Machine-learning estimates, not calculations

rutile GeO2 (P42/mnm, #136), Fe–vacancy defect pair (Fe_i–V_O) by ML-HSE -> binding energy (positive if they attract) (v_O(0) + Fe_i(0) → v_O–Fe_i(0)) 1.48 eV